# Machine-learning estimates for materials that may not exist

[ML-r²SCAN] CuIrF6 [R-3]: ε_2^inter(3 eV) = 1.01
[ML-r²SCAN+rVV10 with HSE06 band edges] P4/mbm Nb3B2(100) on P21/c HfO2(111) (remark: this method failed a lab check): hole Schottky barrier = 4.17 eV
[ML-r²SCAN] Cu3MoO6 [Pa-3], neutral oxygen vacancy defect, O-rich limit: ΔM_tot = 1.57 μ_B
[ML-r²SCAN+rVV10] Cs2Pd2Cd [R-3m]: ε_2^inter(1.25 eV) = 6.8
[ML-r²SCAN] Mg6SrNiO8 [P212121]: elastic constant C44 = 105.8 GPa
[ML-r²SCAN+rVV10] Ni(001) bonded to B-ended AlB2(0001) (remark: this method failed a lab check): work of adhesion (capped at twice the metal surface energy) = 4.75 J/m2
[ML-r²SCAN] NiCo3In8 [P4/mmm]: density of states at the Fermi level = 0.470 per eV per atom
[ML-r²SCAN] Sc3Y5O12 [R-3]: elastic modulus = 182 GPa
[ML-r²SCAN] Sc3Al2Pd3Au4 [Imm2]: B = 131 GPa
[ML-r²SCAN+U] Ba6Fe5P2W2O24 [P-4m2]: saturation magnetisation μ_0M_s = 0.002 T
[ML-r²SCAN] La2Ga2Al2O9 [Pbam], at 300 K: percentage contribution of four-phonon processes to the scattering of heat-carrying phonons = 6.7
[ML-r²SCAN] NbPd2Pt2 [C2/m]: R_min at the reflectivity dip = 59.1 %
[ML-r²SCAN+rVV10] Y2Te3 [Fddd]: estimated volumetric deformation potential of the energy gap = 4.19 eV
[ML-HSE] Rb2CdAu4S4 [Ibam]: reflectivity below the band gap = 0.141
[ML-r²SCAN] Sr2Pt4CuGe3 [P-4m2]: average elastic wave velocity v_m = 1.65 km s⁻¹
[ML-r²SCAN] NbV2Co9 [P4/mmm]: ε_2^inter(2 eV) = 50.1
[ML-HSE] Ga7BN8 [Cm], carbon substituting for nitrogen (remark: further charges may be stable): transition level ε(0/-1) measured down from the CBM = 2.34 eV
[ML-r²SCAN] BaRhAl9 [P63/mmc] (remark: probably metallic, and in good metals electrons carry most of the heat): minimum phonon thermal conductivity = 0.93 W m⁻¹ K⁻¹
[ML-r²SCAN+U] AlWO4 [P2/c], (013) surface: estimated E_g,surf = 1.39 eV
[ML-r²SCAN] Si7As2Ru2O21 [P-3m1]: spacing of the two lowest conduction bands in the spin channel of the CBM = 0.01 eV
[ML-r²SCAN+rVV10 shifted to the HSE06 gap] CsYZnPS4 [Pbca]: long-wavelength index of refraction = 2.27
[ML-r²SCAN+U and HSE06] W(PO4)I [Cmcm]: clamped-ion polarisability = 15.2 Å³ per formula unit
[ML-r²SCAN] K2MnP2 [Ibam]: total magnetic moment per atom = 0.553 μB/atom
[ML-r²SCAN+rVV10] La4CrPSe2 [P2/m]: resistivity–mean free path product along the best axis = 30.8 ×10⁻¹⁶ Ω m²